Machine-learning estimates, not calculations

compound	functional	remark	interface separation energy [J m-2]
R-3m CdCN2(01-12) on P63/mmc BN(0001)	surrogate r2SCAN+rVV10	-	0.4
Fm-3m Pd(100) on P42/nmc HfO2(100)	surrogate r2SCAN+rVV10	this method failed a lab check: work of separation	1.5
Pm-3m Ba3SnO(100) on P2/c InNbO4(110)	surrogate r2SCAN+rVV10	this method failed a lab check: work of separation	2.5
Pnma PdGe(101) on P-3m1 Sc2C(10-10)	surrogate r2SCAN+rVV10	-	2.5
I-42m NiSi3P4(100) on Pnma SrGd2O4(001)	surrogate r2SCAN+rVV10	-	0.7
P212121 KAs(010) on I4/mmm Bi2O2Se(101)	surrogate r2SCAN+rVV10	-	0.5
Fm-3m Au(110) on Cmcm YSi(010)	surrogate r2SCAN+rVV10	-	3.1
P63mc CdSe(0001)A on I4/mcm BaTe2(100)	surrogate r2SCAN+rVV10	-	0.6